Mg4Co3Zn [P4/mmm] was studied in ML-r2SCAN meta-GGA, where its spin polarisation of current equals 64 %.